Estimated by a model fitted to DFT

Q: What does surrogate r2SCAN+rVV10 give for tetragonal CoSn2(101) covered by tetragonal Hf2Ge(101)?
A: The work of separation W_sep is 2.88 J m-2.

Task: estimate the surrogate r2SCAN+rVV10 result for body-centered cubic Ag3PO4(110) covered by FeSi-type PdGa(110) (remark: this method failed a lab check: work of separation).
Answer: work of separation W_sep 1.98 J m-2

Task: estimate the surrogate r2SCAN+rVV10 result for Nowotny–Juza LiZnP(110) covered by cubic InSb(110).
Answer: work of separation W_sep 0.53 J m-2

Task: estimate the surrogate r2SCAN+rVV10 result for tetragonal Ti2N(111) covered by cubic LaSb(100).
Answer: work of separation W_sep 2.01 J m-2

Task: estimate the surrogate r2SCAN+rVV10 result for Ccce AuSn4(010) on Fm-3m VN(100).
Answer: work of separation W_sep 0.93 J m-2

Q: What does surrogate r2SCAN+rVV10 give for cubic ErNiSb(110) covered by hexagonal Be(0001) (remark: this method failed a lab check: work of separation)?
A: The work of separation W_sep is 2.25 J m-2.

Q: What does surrogate r2SCAN+rVV10 give for tetragonal Ba4As2O(101) covered by rhombohedral CaCN2(01-12)?
A: The work of separation W_sep is 0.48 J m-2.

Q: What does surrogate r2SCAN+rVV10 give for cubic HoTe(100) covered by cubic Fe3O4(100)?
A: The work of separation W_sep is 2.08 J m-2.

Task: estimate the surrogate r2SCAN+rVV10 result for tetragonal TaO2(100) covered by body-centered cubic K(111).
Answer: work of separation W_sep 0.99 J m-2

Task: estimate the surrogate r2SCAN+rVV10 result for C2/m SrBi2O4(100) on Fd-3m ZnCr2O4(110).
Answer: work of separation W_sep 0.96 J m-2

Q: What does surrogate r2SCAN+rVV10 give for I4/mmm Ba2ZrO4(001) on Pnma Sr2Si(001)?
A: The work of separation W_sep is 0.77 J m-2.

Q: What does surrogate r2SCAN+rVV10 give for P6422 TaSi2(10-10) on F-43m AlAs(110) (remark: this method failed a lab check: work of separation)?
A: The work of separation W_sep is 1.81 J m-2.

Task: estimate the surrogate r2SCAN+rVV10 result for P213 RhSi(110) on F-43m ThNiSn(110) (remark: this method failed a lab check: work of separation).
Answer: work of separation W_sep 3.08 J m-2

Task: estimate the surrogate r2SCAN+rVV10 result for cubic BAs(110) covered by cubic Laves phase LuIr2(100) (remark: this method failed a lab check: work of separation).
Answer: work of separation W_sep 2.62 J m-2

Task: estimate the surrogate r2SCAN+rVV10 result for the Be(0001)/W-ended WC(0001) interface (remark: this method has passed no lab check, and failed one on pairs that react).
Answer: work of separation W_sep 4.58 J m-2

Q: What does surrogate r2SCAN+rVV10 give for P-3m1 Ni2In3(01-11) on P-62m Pd2Si(0001)?
A: The work of separation W_sep is 2.39 J m-2.

Task: estimate the surrogate r2SCAN+rVV10 result for hexagonal Hf2S(10-12) covered by tetragonal Fe2B(101).
Answer: work of separation W_sep 3.82 J m-2

Task: estimate the surrogate r2SCAN+rVV10 result for monoclinic TaON(100) covered by cubic Nb3Ge(111) (remark: this method failed a lab check: work of separation).
Answer: work of separation W_sep 2.19 J m-2

Task: estimate the surrogate r2SCAN+rVV10 result for the Sn(100)/β-silicon nitride-type Si3N4(10−10) interface (remark: this method failed its lab check).
Answer: work of separation W_sep 1.04 J m-2

Q: What does surrogate r2SCAN+rVV10 give for cubic SrPd2(100) covered by hexagonal YSi2(10-10)?
A: The work of separation W_sep is 3.02 J m-2.

Q: What does surrogate r2SCAN+rVV10 give for wurtz-stannite Cu2MgSiSe4(110) covered by orthorhombic AlInN2(010) [wurtzite (10-10)]?
A: The work of separation W_sep is 1 J m-2.

Q: What does surrogate r2SCAN+rVV10 give for rhombohedral SbI3(01-12) covered by trigonal Ta2C(01-11) (remark: this method failed a lab check: work of separation)?
A: The work of separation W_sep is 1.82 J m-2.

Q: What does surrogate r2SCAN+rVV10 give for orthorhombic CsO(010) covered by trigonal Sc2C(0001) (remark: this method failed a lab check: work of separation)?
A: The work of separation W_sep is 3.94 J m-2.

Task: estimate the surrogate r2SCAN+rVV10 result for the Au(001)/HfSi(111) interface (remark: this method has passed no lab check, and failed one on pairs that react).
Answer: work of separation W_sep 2.95 J m-2